InxAl1−xAs (x = 0.5)/ZnS1−xTex (x = 0.6875) heterojunction, strained to InP (001) by ML-HSE06 + SOC (remark: this method failed a lab check) -> electron barrier from the first layer into the second 0.37 eV
amorphous Al–Hf–O–N (29.7 at.% Al, 10.4 at.% Hf, 48.5 at.% O and 11.4 at.% N) by ML-r2SCAN with HSE06's shift (remark: a learned potential made the glass; this method failed a lab check) -> predicted Tauc gap 4.63 eV
amorphous SiO2/HfO2 with an oxide layer of 75% Dy and 25% Zr by ML-DFT-r2SCAN (remark: a learned potential made the glass; this method failed a lab check; the HfO2 is largely crystalline) -> threshold shift -0.311 V
Sr2Rh4GaSn3 [P-4m2] by ML-DFT-r2SCAN -> bulk modulus 101 GPa
amorphous GeSbTe (atomic ratio Ge:Sb:Te = 6:30:64) by ML-r2SCAN+rVV10 (remark: a learned potential made the glass) -> density 5.80 g/cm³
two-layer ThOTe slab by ML-r2SCAN+rVV10 (remark: this method failed a lab check) -> work of separation 0.330 J/m²
W7Na26O34 [P2] by ML-DFT-r2SCAN -> electronic permittivity by r2SCAN 2.98
MgS1−xTex (x = 0.6875)/AlSb heterojunction, strained to GaSb (001) by ML-HSE06 + SOC (remark: this method failed a lab check) -> electron barrier from the first layer into the second 0.08 eV